Estimates from a network trained on simulations for possibly hypothetical materials (not first-principles results):

## Zn2SnSiN4 [P21], (10-1) surface, from the bulk band edges
ML-HSE results
ionisation energy: 6.27 eV

## 4H-SiC–Hf0.7B0.3O1.85 interface
ML-r2SCAN with hybrid band edges results
remark: a learned potential made the glass; this method failed a lab check
CBO (Hf0.7B0.3O1.85 relative to 4H-SiC): 1.25 eV

## amorphous 50B2O3-32La2O3-18Ta2O5 (mol%)
ML-r²SCAN results
remark: a learned potential made the glass
dielectric constant κ (static): 13.3

## orthorhombic Ga4SiGeN4 [Pbcn, no. 60]
ML-r²SCAN results
shear modulus: 91 GPa

## monoclinic Ca5Ga6O14 [Cc, no. 9]
ML-r2SCAN+U results
effective mass of a hole (m*h): 12.2 m_e

## tetragonal Mg2FeO3Br [P4/nmm, no. 129]
ML-HSE06, on the structure from r2SCAN results
optical permittivity ε_opt: 3.76

## single-layer SnSe2/Tl(0001) interface
ML-r2SCAN+rVV10 with HSE06 band edges results
remark: this method failed a lab check
φBn: 0.04 eV

## amorphous Ga18Si12Se48Te22
ML-r2SCAN with HSE06's shift results
remark: a learned potential made the glass; this method failed a lab check
predicted optical band gap Eg from the Tauc plot: 1.20 eV